compound  symmetry  case  functional  depth of the deepest CTL from the closest band edge [eV]
Ga36AsN35  P3m1  interstitial F  ML-r2SCAN, against HSE06's band edges  0.67